{"compound": "CsBiCuCl5", "space_group": "C2/c, monoclinic", "system": "(110) facet", "method": "ML-r2SCAN+rVV10", "ionization energy [eV]": 5.08}
{"compound": "RbCdI3·H2O", "space_group": "Cc, monoclinic", "method": "ML-r2SCAN+rVV10", "hole mass [m_e]": 1.91}
{"compound": "hexagonal AlN(0001)B on scheelite-type CaZnF4(101)", "method": "ML-r2SCAN+rVV10 with HSE06 band edges", "valence offset (film less substrate) [eV]": 3.38}
{"compound": "crystalline Zn3WC4 on an a-HfO2 substrate, with 4.5 interfacial O atoms per nm²", "method": "ML-r2SCAN", "remark": "a learned potential made the glass; this method failed a lab check", "effective work function [eV]": 4.15}
{"compound": "Ba4Lu2O7", "space_group": "P-42m", "method": "ML-r2SCAN", "bulk modulus [GPa]": 78}
{"compound": "Ti2Mo3Al5", "space_group": "I-4, tetragonal", "system": "(132) facet", "method": "ML-r2SCAN", "work function [eV]": 4.33}
{"compound": "PmMg2Au4Ge4", "space_group": "I4/mmm, tetragonal", "method": "ML-r2SCAN", "phonon-limited resistivity at 300 K [μΩ cm]": 30.8}
{"compound": "h-BN monolayer supported on Mg(10-10)", "method": "ML-r2SCAN+rVV10", "unrelaxed work of separation [J/m²]": 0.20}
{"compound": "Rh6NaAs", "space_group": "F4_132, cubic", "method": "ML-r2SCAN", "energy of formation [eV/atom]": -0.09}
{"compound": "bilayer AgCN2H3", "method": "ML-r2SCAN+rVV10", "remark": "this method failed a lab check", "work of separation [J/m²]": 0.357}
{"compound": "Sr2ZnPdO5", "space_group": "Cmc2_1, orthorhombic", "system": "arsenic replacing oxygen (As_O)", "method": "ML-DD-RSH-CAM", "remark": "further charges may be stable", "transition level above valence band (0/-1) [eV]": 2.20}
{"compound": "SmNiGe", "space_group": "Pnma, orthorhombic", "method": "ML-r2SCAN", "remark": "4f levels left out", "estimated band gap [eV]": 0.00}